Predictions of a model fitted to DFT for materials that may not exist:

Calculations on orthorhombic CdHg4GeSe6 (space group I222, No. 23) with ML-r2SCAN meta-GGA yield a bulk modulus of 31.8 GPa.

Calculations on a H interstitial defect (H_i) in rhombohedral lithium hexafluoroantimonate (LiSbF6) (space group R-3, No. 148) with ML-HSE06 hybrid DFT (remark: further charges may be stable) yield a transition level above valence band (+1/0) of 5.89 eV.

With ML-r2SCAN meta-GGA, we obtain for the (121) surface of SrPd2Mn (space group Pnma) a work function of 3.29 eV.

With an ML model of a dielectric-dependent hybrid+SOC, we obtain for a PbHf0.75Sn0.25O3/KTa0.5Sb0.5O3 heterostructure, coherently strained to (001)-oriented KTaO3 (remark: this method failed a lab check) an electron barrier from the first layer into the second of 0.66 eV.

Calculations on tetragonal Li4Ti3Po2O12 (space group I41/amd, No. 141) with ML-GW (G₀W₀@r2SCAN) yield an estimated band gap of 4.18 eV.

Calculations on fcc platinum(111) on top of tantalum nitride (10-10) (P-6m2), coincidence cell 3 with ML-r2SCAN+rVV10 (remark: this method failed a lab check) yield a work of separation of 2.53 J/m².

Calculations on monoclinic ScZr3N5 (space group Cm, No. 8) with ML-HSE06 hybrid DFT yield an estimated band gap of 1.81 eV.

With ML-r2SCAN meta-GGA, we obtain for monoclinic BaPt(PO4)2 (space group Pc, No. 7) (remark: without LO-TO splitting) a highest zone-center phonon frequency of 1183 cm⁻¹.

Calculations on a Si atom occupying a Se lattice site (SiSe) in monoclinic Cu2CdGeTe2Se2 (space group C2, No. 5) (under the most favorable growth conditions for the defect) with ML-r2SCAN+rVV10 with HSE06 band edges (remark: further charges may be stable) yield a formation energy with Fermi level in mid gap of 2.34 eV.

Calculations on monolayer phosphorene/rhenium(0001) with ML-r2SCAN+rVV10 yield a unrelaxed work of separation of 3.81 J/m².

With ML-r2SCAN+rVV10, we obtain for monoclinic InHfPSe6 (space group C2/m, No. 12) a shear modulus of 13.0 GPa.

Calculations on orthorhombic Ti8MnReY2B12 (space group Pmmm, No. 47) with ML-DFT (PBEsol) yield a formation energy of -0.79 eV per atom.